Output of a DFT surrogate for possibly hypothetical materials (not simulated directly):

Calculations on NbSi on amorphous HfSiO4 with ML-DFT (r2SCAN) (remark: a learned potential made the glass; this method failed a lab check) yield a WF_eff of 4.3 eV.
With ML-DFT (r2SCAN), we obtain for crystalline TaN/a-ZrO₂, with 7 O/nm² at the interface (remark: a learned potential made the glass; this method failed a lab check) a WF_eff of 5.1 eV.
With ML-DFT (r2SCAN), we obtain for Fe₃Ir/a-Al₂O₃, with 4.5 O/nm² at the interface (remark: a learned potential made the glass; this method failed a lab check) a WF_eff of 5.3 eV.
Calculations on crystalline V₃Sc/a-HfO₂, with 7 O/nm² at the interface with ML-DFT (r2SCAN) (remark: a learned potential made the glass; this method failed a lab check) yield a WF_eff of 3.5 eV.
With ML-DFT (r2SCAN), we obtain for Hf₃Ru/a-HfO₂ (remark: a learned potential made the glass; this method failed a lab check) a WF_eff of 3.5 eV.
Calculations on crystalline Ru₃Ti/a-HfO₂ with ML-DFT (r2SCAN) (remark: a learned potential made the glass; this method failed a lab check) yield a WF_eff of 4.3 eV.
Calculations on crystalline VIn/a-ZrO₂ with ML-DFT (r2SCAN) (remark: a learned potential made the glass; this method failed a lab check) yield a WF_eff of 3.9 eV.
Calculations on largely disordered TiZr/a-ZrO₂ with ML-DFT (r2SCAN) (remark: a learned potential made the glass; this method failed a lab check) yield a WF_eff of 3.6 eV.